According to ML-r2SCAN meta-GGA, Y$_4$TaZr$_3$N$_8$ in #166 has an elastic constant C$_{12}$ of 114 GPa.
According to ML-r2SCAN meta-GGA, Bi4Nb2O11 in P-1 has an elastic constant C$_{12}$ of 44 GPa.
According to ML-r2SCAN meta-GGA, V$_3$Sn$_2$N in #213 has an elastic constant C$_{12}$ of 82 GPa.
At the ML-r2SCAN+U level, Sm3GaO6 in Cmc21 shows an elastic constant C$_{12}$ of 89 GPa.
At the ML-r2SCAN meta-GGA level, TaV2Rh in Ama2 shows an elastic constant C$_{12}$ of 130 GPa.
According to ML-r2SCAN meta-GGA, La$_2$MgO$_4$ in #138 has an elastic constant C$_{12}$ of 97 GPa.
According to ML-r2SCAN meta-GGA, Rh2AgSn2 in P4/mbm has an elastic constant C$_{12}$ of 124 GPa.
At the ML-r2SCAN+rVV10 and r2SCAN level, Cs2Cd3Te2Se2 in P42/mcm shows an elastic constant C$_{12}$ of 16 GPa.
At the ML-r2SCAN meta-GGA level, CoPtGe in P4/nmm shows an elastic constant C$_{12}$ of 159 GPa.
At the ML-r2SCAN+rVV10 and r2SCAN level, ordered Mg$_{0.2}$Cd$_{0.8}$S in #58 shows an elastic constant C$_{12}$ of 48 GPa.
At the ML-r2SCAN meta-GGA level, Hf$_5$IrZn$_2$ in #139 shows an elastic constant C$_{12}$ of 88 GPa.
According to ML-r2SCAN meta-GGA, Sc$_2$GeO$_5$ in #12 has an elastic constant C$_{12}$ of 101 GPa.
At the ML-r2SCAN meta-GGA level, Mo2Ni9Mg in P4/mmm shows an elastic constant C$_{12}$ of 172 GPa.
At the ML-r2SCAN meta-GGA level, Al$_2$LiSe in #63 shows an elastic constant C$_{12}$ of 27 GPa.
According to ML-r2SCAN meta-GGA, Hf2GaAl in P4mm has an elastic constant C$_{12}$ of 85 GPa.
At the ML-r2SCAN meta-GGA level, Sr2Ac2Ag12O11 in P21/c shows an elastic constant C$_{12}$ of 66 GPa.